crystal	symmetry	functional	reflection dip wavelength λ_dip [nm]
Mo₃NiRu₂	Cmmm	ML-DFT (r2SCAN)	462